Estimated by a model fitted to DFT

Crystal & Theory & Remark & Work of separation [J/m²] \\
\hline
PtGe2(101) on top of Ta(110) & estimated r²SCAN+rVV10 & - & 3.8 \\
Mg(0001) on NiSi2(111) (fluorite structure) & estimated r²SCAN+rVV10 & this method has passed no lab check, and failed one on pairs that react & 1.72 \\
Cmmm Ta5B6(010) on Cmcm Hf3AlN(001) & estimated r²SCAN+rVV10 & - & 4.5 \\
YB2(11-20) on top of TiIr3(111) & estimated r²SCAN+rVV10 & - & 3.63 \\